ML-r2SCAN predicts that ScPdAl3 (I4mm) (remark: without LO-TO splitting) has a maximum zone-center phonon frequency (no LO-TO splitting) of 367 cm^-1.
ML-r2SCAN gives Ba2AlF7 (C2/c) (remark: without LO-TO splitting) a maximum zone-center phonon frequency (no LO-TO splitting) of 687 cm^-1.